Surrogate-model predictions

[surrogate HSE06] 4H-SiC (P63mc), B on Si's site next to interstitial N: binding energy (positive if they attract) (Fermi level at the valence band's top) = 2.97 eV